# Machine-learning estimates for known or invented materials (not simulated directly)

ML-PBEsol + SOC gives In7CuSe4 (space group P6/mmm) a room-temperature resistivity of 66 μΩ-cm.
ML-r2SCAN+rVV10 gives Cd2P2Se6 (space group R-3) a hole mass of 0.94 mₑ.